Estimates from a network trained on simulations:

* AgMg(110) on Sc2O3(110) (bixbyite structure): ML-r2SCAN+rVV10 (remark: this method failed a lab check) work of interfacial separation per unit area 1.03 J/m2
* Ni(001)/WB(112) (α-MoB type) stack: ML-r2SCAN+rVV10 (remark: this method failed a lab check) work of interfacial separation per unit area 4.70 J/m2
* Al3Sc(111)/SrMoO4(001) (scheelite type) stack: ML-r2SCAN+rVV10 (remark: this method failed a lab check) work of interfacial separation per unit area 0.92 J/m2
* Au(001)/AlN(11−20) (wurtzite type) stack: ML-r2SCAN+rVV10 (remark: this method failed a lab check) work of interfacial separation per unit area 1.54 J/m2
* Ca(001) on NaTaO3(001) (orthorhombic perovskite structure): ML-r2SCAN+rVV10 (remark: this method failed a lab check) work of interfacial separation per unit area 1.60 J/m2
* RuAl(110)/Mg2SiO4(100) (olivine type) stack: ML-r2SCAN+rVV10 (remark: this method failed a lab check) work of interfacial separation per unit area 0.99 J/m2
* CuPd(110)/MgWO4(010) (wolframite type) stack: ML-r2SCAN+rVV10 (remark: this method failed a lab check) work of interfacial separation per unit area 0.79 J/m2
* Pt(111)/N-ended TaN(0001) (tungsten carbide structure) stack: ML-r2SCAN+rVV10 (remark: this method failed a lab check) work of interfacial separation per unit area 2.61 J/m2